Machine-learning estimates, not calculations

Migration of the Fe interstitial in ordered ferroelectric Hf0.5Zr0.5O2 (1+ charge state) was studied in surrogate HSE06, where its migration barrier equals 1.92 eV.
H on Ge's site next to interstitial K in diamond-cubic Ge (Fd-3m) was studied in ML-predicted HSE06, where its E_bind (neutral defects, isolated defects minus complex) equals 1.79 eV.
Within estimated HSE06, Nb on Ti's site next to interstitial vanadium (V, which isn't a vacancy) in rutile TiO2 (P42/mnm) (remark: shallow levels aren't counted) is found to have an ε(2+/+) − E_v of 2.93 eV.
Within ML-estimated HSE06, migration of the Pt interstitial in orthorhombic disilicon dinitride oxide (2+ charge state) is found to have a migration barrier of 0.89 eV.
Be on Hf's site next to Sr on Hf's site in monoclinic HfO2 (P21/c) was studied in estimated HSE06, where its E_bind (neutral defects, isolated defects minus complex) equals 2.13 eV.
Within estimated HSE06, a substitutional Mo impurity at the Ga site complexed with an interstitial Co atom in wurtzite gallium nitride (P63mc, no. 186) is found to have an E_bind (Fermi level at the valence band maximum, isolated defects minus complex) of -2.45 eV.
Within ML-estimated HSE06, a substitutional C impurity at the S site complexed with a substitutional Mo impurity at the W site in 2H-tungsten disulfide (P63/mmc, no. 194) (remark: shallow levels aren't counted) is found to have an ε(0/-) − E_v of 0.54 eV.
Migration of the Ag interstitial in zincblende zinc selenide (2+ charge state) was studied in estimated r2SCAN, where its migration barrier equals 0.45 eV.